# Values estimated by a neural network for known or invented materials (not calculations)

crystal, symmetry, theory, remark, result
"interface of KSb0.5Ta0.5O3 with PbTi0.75Sn0.25O3, (001) orientation, at the in-plane lattice constant of NdGaO3", -, an ML model of a dielectric-dependent hybrid+SOC, this method failed a lab check, electron barrier from the first layer into the second -1.40 eV
"a-Si–Sb–Se (22 at.% Si, 47 at.% Sb and 31 at.% Se)", -, an ML model of a learned potential, -, density 4.76 g/cm³
"a-Ge–Te–Se (15 at.% Ge, 42 at.% Te and 43 at.% Se)", -, ML-r2SCAN with HSE06's shift, a learned potential made the glass; this method failed a lab check, predicted Tauc gap 0.94 eV
monoclinic Ni10H8Ga2N4O14S, "C2/c, #15", ML-r2SCAN+rVV10, -, electron effective mass 7.4 m_e
rhombohedral B6P(0001) on a cubic Na2Se(111) substrate, -, ML-r2SCAN+rVV10 with HSE06 band edges, -, valence offset (film less substrate) 0.24 eV
La3BiMn8O20, Pm, ML-r2SCAN+U, -, predicted band gap 1.66 eV
monoclinic Ba3Hf2Tl2S8, "C2/c, #15", ML-r2SCAN and r2SCAN+rVV10, -, static dielectric constant 21.7
tetragonal MoO2(100) on monoclinic Gd3BiO3(100), -, ML-r2SCAN+rVV10 with HSE06 band edges, this method failed a lab check; 4f levels left out, electron barrier 1.09 eV
P42/mnm SnO2(100) on Pnma BaSi2O5(100), -, ML-r2SCAN+rVV10 with HSE06 band edges, -, valence offset (film less substrate) -2.23 eV
MnSnSb, Fddd, ML-r2SCAN, -, formation energy 0.02 eV/atom
VRh3 on AlGaN2(000-1), -, ML-r2SCAN with HSE06 band edges, this method failed a lab check, electron barrier 1.90 eV
"interface of Ga0.625In0.375As with Al0.5Ga0.5As0.375Sb0.625, (001) orientation, at the in-plane lattice constant of InP", -, ML-HSE06+SOC, this method failed a lab check, electron barrier from the first layer into the second 1.00 eV